# Predictions of a model fitted to DFT for real and hypothetical materials

crystal & symmetry & theory & r2SCAN gap with the coupling [eV] \\
\hline
K$_{2}$Pb$_{2}$(SO$_{3}$)Cl$_{4}$ & P2$_{1}$/m, #11 & ML-r²SCAN with spin–orbit coupling & 3.49 \\
BaCaTi$_{2}$N$_{4}$ & P4mm, #99 & ML-r²SCAN with spin–orbit coupling & 1.02 \\
TlSr2In2Cl7 & C2/m & ML-r²SCAN with spin–orbit coupling & 3.44 \\
N$_{14}$H$_{12}$Cl$_{2}$S$_{2}$ & Cmc2$_{1}$, #36 & ML-r²SCAN with spin–orbit coupling & 4.61 \\
AgCd2AlSe4 & I-42m & ML-r²SCAN with spin–orbit coupling & 1.27 \\
KZr2(AsO4)3 & R-3c & ML-r²SCAN with spin–orbit coupling & 5.06 \\
Fr5K5In2F16 & C2/m & ML-r²SCAN with spin–orbit coupling & 5.66 \\
cubic pyrochlore calcium pyroniobate & - & ML-r²SCAN with spin–orbit coupling & 1.92 \\